Approximate values: calculated results with some random noise added.

The short answer is that the approximate HSE06 hybrid DFT E_seg (relative to bulk InP) for F as an interstitial at the interface of In0.5Ga0.5As on InP(001) (1.43×10¹⁴ per cm²) is about -0.18 eV.
Question: For the Ge/Si(110) heterojunction with Al on an interfacial Ge or Si site (1.59×10¹⁴ per cm²), what is the interface segregation energy E_seg with respect to bulk Si in approximate HSE06 hybrid DFT? Answer: -0.56 eV.
The approximate r2SCAN+rVV10 with HSE06 band edges CBO (MoTe₂ − ZnPS₃) for the MoTe₂/ZnPS₃ vdW heterojunction is -0.3 eV.
The interface segregation energy E_seg with respect to bulk Ge that approximate r2SCAN meta-GGA assigns to the Ge/Si(001) heterojunction with Sb on an interfacial Ge or Si site (0.84×10¹⁴ per cm²) is about -0.16 eV.
With approximate r2SCAN (VASP, relaxed), the E_seg (bulk → site) for a-Ti₀.₃₃Si₀.₆₇/Si (contact sample 4, dopant: As_Si, plane 4, site 1, NN: 4 Si) is -0.4 eV.
Approximate r2SCAN meta-GGA | scandium in hexagonal close-packed cobalt at 850 K | minimum segregation energy | -0.67 eV
Modelling the ZrNCl/GeSe vdW heterojunction (remark: unreliable, as it has next to no gap; this method failed a lab check: barrier for holes) with approximate r2SCAN+rVV10 with HSE06 band edges, one finds that the VBO (GeSe − ZrNCl) is about 2.7 eV.
As for In₀.₅Ga₀.₅P on GaAs(001) with F incorporated interstitially at the interface (1.56×10¹⁴ per cm²), the E_seg (relative to bulk GaAs) with approximate HSE06 hybrid DFT comes out at -0.24 eV.
